The following values are all machine-learning estimates of the named functional's results, rather than calculations or measurements. Some random noise has been added.

The ML-predicted HSE06 binding energy (positive if they attract) (between neutral defects) for the vacancy–Sr complex (V(S)–Sr(W)) in 2H-tungsten disulfide (P6_3/mmc) is 2.6 eV.
Result for phosphorus substituting for Si at the boundary between Si(001) and a film of PtSn2 (relaxed from COD 1539835) (remark: an idealized interface), ML-predicted r2SCAN level, interface segregation energy (lowest-energy interface site minus semiconductor bulk site): about -0.55 eV.
[ML-predicted HSE06] The binding energy (positive if they attract) (between neutral defects) for oxygen-site sulfur adjacent to copper-site arsenic (S$_\text{O}$–As$_\text{Cu}$) in cuprite copper(I) oxide is 0.8 eV.
What does ML-predicted HSE06 give for the E$_{bind}$ for neutral defects (energy cost of separating the pair) of a C$_{\mathrm{Ge}}$-O$_{\mathrm{i}}$ pair in diamond-cubic Ge? 0.9 eV.
The ML-predicted r²SCAN+rVV10 value of the impurity-modified work of separation for Pd(111) on Y2SiO5(001) with manganese at an areal density of 4.1 nm^-2 trapped beneath the film (remark: this method failed a lab check: a work of adhesion's change between two substrates) is 2.3 J/m2.
Within the ML-predicted r2SCAN approximation, the interfacial work of separation (both surfaces relaxed, impurity retained by the one that binds it more strongly) for a layer of Pd(001) on a substrate of Sr-terminated SrHfO3(101) with chlorine at 7.5 atoms per nm² sandwiched between them (remark: not checked against measurements) takes the value 0.6 J/m2.
What does ML-predicted r²SCAN+rVV10 give for the relaxed adhesion energy (work per area to split the interface, minimized over which surface keeps the impurity) of corundum-structured Al2O3(0001) covered first with 7.2 atoms of oxygen per square nanometre and then with Na(110) (remark: this method failed a lab check: a work of adhesion's change between two substrates)? 2.4 J/m2.
The ML-predicted HSE06 prediction for the pair binding energy (isolated defects minus complex) for neutral pair from neutral constituents of the complex formed by a vanadium atom occupying a silicon lattice site and a nitrogen interstitial defect in zinc-blende Si0.5Ge0.5 (ordered mixed crystal) is 2.5 eV.
Based on ML-predicted HSE06, the interstitial detachment energy (cost of moving the added interstitial far from the cluster, all species neutral) for a complex of one vacancy and one Al on adjoining lattice sites in Si after capturing an extra nitrogen atom between lattice sites is estimated at 4.1 eV.
The predicted trap binding energy (last interstitial only, all species neutral, positive if trapped) for the Ag_i defect bound to a single Mg3V defect in diamond-cubic germanium, using ML-predicted HSE06, is 2.7 eV.
Turning to the interface between Ba(110) and Y-terminated YB2(11-21) containing 1.21 ML of boron (remark: this method has passed no lab check, and failed one on pairs that react), the ML-predicted r²SCAN+rVV10 work of separation (relaxed, with the impurity staying on whichever surface gives the lower energy) amounts to 1.49 J/m2.
Estimated separation energy per unit area (after relaxation, impurity kept on the side that minimizes the energy) for the Ag(111)/Ti-terminated Ti2SC(0001) interface after the addition of hydrogen at 3/4 monolayer coverage (remark: this method has passed no lab check, and failed one on pairs that react) (ML-predicted r²SCAN+rVV10): 1.43 J/m2.
Question: For a substitutional N dopant neighboring a substitutional Al dopant ($\mathrm{N_{Ge}}$–$\mathrm{Al_{Ge}}$) in diamond-cubic Ge (Fd$\bar{3}$m, No. 227), what is the binding energy E$_b$ (neutral defects, energy cost of separating the pair) in ML-predicted HSE06? Answer: 1.57 eV.
Result for the N-N pair (Nᵢ–N_Ge) in zincblende SiGe (chemically ordered alloy), ML-predicted HSE06 level, pair binding energy (neutral pair from neutral constituents, isolated defects minus complex): about 2.6 eV.
